Na2LiZnSnSe4S3 (space group I-4, tetragonal) was studied in ML-HSE06 + SOC, where its hole mass equals 2.64 m_e. Within ML-DFT-r2SCAN, VY5In2 (space group P-4m2, tetragonal) is found to have a shear modulus of 33.1 GPa. LuYCu2O4 (space group P21/c, monoclinic) was studied in ML-r²SCANh, where its electronic permittivity equals 4.35. the (112) Sc2CoAg surface (space group P4/mmm, tetragonal) was studied in ML-DFT-r2SCAN, where its work function equals 3.42 eV. Within ML-r²SCAN+U, SrTiF5 (space group C2/c) is found to have an estimated band gap of 2.17 eV. Within ML-r²SCAN+rVV10, a two-layer LiGe2O4(OH) slab (remark: this method failed a lab check) is found to have a work of separation of 0.414 J/m². the (021) PbGeO surface (space group Cmcm, orthorhombic) was studied in ML-DFT-r2SCAN, where its adsorption energy of O by r2SCAN equals 0.62 eV. Within ML-r²SCAN+rVV10, amorphous Hf0.12Te0.24Se0.64 (remark: a learned potential made the glass) is found to have a formation energy of -0.28 eV/atom. the (010) LuPtNi3 surface (space group Cmcm, orthorhombic) was studied in ML-BEEF-vdW, on RPBE's structures, where its adsorption energy of H by BEEF-vdW equals -0.59 eV. amorphous In0.52Ga0.32Sn0.16O1.58 was studied in ML-r²SCAN+rVV10 (remark: a learned potential made the glass), where its density equals 6.39 g/cm³. the (001) Au2SnTe surface (space group P21/m, monoclinic) was studied in ML-RPBE, where its adsorption energy of COOH by RPBE equals 0.21 eV. Al(100) on a ZrSi2(010) substrate was studied in ML-r²SCAN+rVV10 (remark: this method failed a lab check), where its work of separation equals 2.87 J/m². BaAl2C2 (space group P-3m1, trigonal) was studied in ML-DFT-r2SCAN, where its hole mass equals 0.64 m_e. Within ML-DFT-r2SCAN, amorphous Bi72Zr28 oxide (remark: a learned potential made the glass) is found to have a static dielectric constant of 25.5. Ta2C(0001) on top of Ga2AsP(001) [zincblende (100)] was studied in ML-r²SCAN+rVV10 with HSE06 band edges (remark: this method failed a lab check), where its electron barrier equals 1.02 eV. Within ML-r²SCAN with hybrid band edges, a-Si0.9Nb0.1O1.76N0.2/GaN (remark: a learned potential made the glass; this method failed a lab check) is found to have an electron barrier of 2.67 eV. Within ML-DFT-HSE06, Hg3Dy14S24 (space group C2) is found to have a static dielectric constant of 17.3. Within ML-DFT-HSE06, FrAuAs2Cl (space group I4/mmm, tetragonal) is found to have an estimated band gap of 0.59 eV. Within ML-r²SCAN+rVV10, Pb3O2(OH)Cl (space group Pmc21) is found to have an electron effective mass of 0.54 electron masses. ZrSi2 on top of GaN(0001) was studied in ML-DFT-r2SCAN, where its interface energy equals 0.62 J/m². Within ML-r²SCAN+rVV10, Zn7CoSe8 (space group F-43m, cubic) is found to have a formation energy of -0.75 eV per atom. Within ML-r²SCAN+rVV10 with HSE06 band edges, I41md TaAs(103) on I-42d SiO2(110) (remark: this method failed a lab check) is found to have an electron barrier of 3.35 eV. the Cd0.6875Zn0.3125Se/In0.625Al0.375As0.5625Sb0.4375 interface on a (001) AlAs0.55Sb0.45 substrate was studied in ML-HSE06 + SOC (remark: this method failed a lab check), where its electron barrier from the first layer into the second equals 0.47 eV. Within ML-r²SCAN+rVV10, Sn2GeO6 (space group P212121, orthorhombic) is found to have a shear modulus of 96 GPa. Within ML-r²SCAN+rVV10, CsGa3S5 (space group P21/c, monoclinic) is found to have a hole mass of 3.4 m_e. The (010) surface of Na2MgSe2 (space group Ibam) was studied in ML-r²SCAN+rVV10, where its ionization energy equals 5.01 eV. a-Mg2Nb2O7/monolayer MoS2 was studied in ML-r²SCAN with hybrid band edges (remark: a learned potential made the glass; this method failed a lab check), where its electron barrier equals 1.60 eV. Within ML-DD-RSH-CAM, niobium substituting for strontium (Nb_Sr) in SrBrF (space group P4/nmm, tetragonal) (remark: further charges may be stable) is found to have a transition level above valence band (+1/0) of 4.45 eV. Within ML-DFT-r2SCAN, amorphous Si0.46Ba0.35In0.19O1.555 (remark: a learned potential made the glass) is found to have a static dielectric constant of 10.3. Zn on top of β-Ga2O3(100) was studied in ML-DFT-r2SCAN, where its interface energy equals 0.92 J/m². Within ML-DFT-r2SCAN, Cu2ZnBr4 (space group I-42m, tetragonal) is found to have an electronic permittivity by r2SCAN of 4.25. Zr/a-HfSiO4 was studied in ML-DFT-r2SCAN (remark: a learned potential made the glass), where its unrelaxed work of separation equals 2.76 J/m².